Learned estimates of DFT results (not first-principles results).

Ta3RhV2 (space group P4/mmm) by ML-r2SCAN -> plasma energy 4.12 eV
a-Sn0.9Zr0.1O2 deposited on InP by ML-r2SCAN with hybrid band edges (remark: a learned potential made the glass; this method failed a lab check) -> ΔEc (Sn0.9Zr0.1O2 minus InP) -0.43 eV
Cs3FeHg3In3O10 (space group Ima2), native oxygen interstitial (O_i) by ML-HSE06 (remark: further charges may be stable) -> (0/−) acceptor level above the valence band 0.90 eV
barium strontium titanium sulfide (BaSrTiS4) (space group P21/m) by ML-r2SCAN+rVV10 -> me* 1.52 m₀
FO4STl (space group C2/m) by ML-r2SCAN -> enthalpy of formation -1.35 eV per atom
intermetallic V6MnMg (space group Pm-3) by ML-r2SCAN -> predicted band gap 0.00 eV
intermetallic HfTi5In7 (space group Cm) by ML-r2SCAN -> enthalpy of formation -0.23 eV per atom
Ba2CaHf2O8Sr (space group Cm) by ML-r2SCAN -> me* 0.70 m₀
Al3Sc(111) coating on Mo-ended A15-type Mo3Si(110) by ML-r2SCAN+rVV10 (remark: this method failed a lab check) -> ideal work of separation (W_sep) 3.81 J/m^2
melt-quenched amorphous As48Se24Ge15Te13 by ML-r2SCAN+D3 (remark: a learned potential made the glass) -> ΔEf 0.04 eV per atom
Rh2P/InGaAs2(001) Schottky junction by ML-r2SCAN -> interfacial energy 1.03 J/m^2
Al0.125Ga0.875Sb/GaAs0.0625Sb0.9375 on GaSb(001) by ML-HSE06+SOC (remark: this method failed a lab check) -> hole barrier from Al0.125Ga0.875Sb into GaAs0.0625Sb0.9375 -0.04 eV
barium samarium sulfide (BaSm2S4) (space group Pnma) by ML-r2SCAN+rVV10 -> me* 0.53 m₀
P4/mmm MnIr(110) on P63/mmc Pt2Si3(10-10) by ML-r2SCAN+rVV10 (remark: this method failed a lab check) -> separation work 3.65 J/m^2
In0.25Al0.25Ga0.5As/ZnSe1−xTex (x = 0.0625) heterojunction grown on ZnSe0.5Te0.5(001) by ML-HSE06+SOC (remark: this method failed a lab check) -> hole barrier from In0.25Al0.25Ga0.5As into ZnSe0.9375Te0.0625 0.61 eV
barium calcium zinc telluride (BaCaZnTe3) (space group Pnma) by ML-HSE06 -> enthalpy of formation -1.48 eV per atom
hafnium titanium oxide (HfTiO4) (space group P-1), native titanium interstitial (Ti_i) by ML-HSE06 (remark: further charges may be stable) -> (+/0) donor level above the valence band 4.36 eV
AsSeTa (space group Immm) by ML-r2SCAN+rVV10 -> plasma energy 3.04 eV
KBaYWO6 (space group F-43m) by ML-r2SCAN -> enthalpy of formation -3.00 eV per atom
sodium lithium tin fluoride (NaLiSnF6) (space group P-31c) by ML-r2SCAN -> predicted band gap 6.52 eV
amorphous Ta77Ti18C5 by ML-r2SCAN (remark: a learned potential made the glass; the modulus is about 15% above a fully relaxed glass's) -> E-modulus 133 GPa
AsCoIn3Sb3Zr10 (space group I4/mmm) by ML-r2SCAN+rVV10 -> enthalpy of formation -0.68 eV per atom
magnesium zirconium nitride (Mg4ZrN4) (space group P-1), zirconium-site cerium (CeZr) by ML-DD-RSH-CAM (remark: further charges may be stable) -> (+/0) donor level above the valence band 0.72 eV
plutonium zirconium fluoride (PuZrF7) (space group P21) by ML-HSE06 -> high-frequency dielectric constant 2.20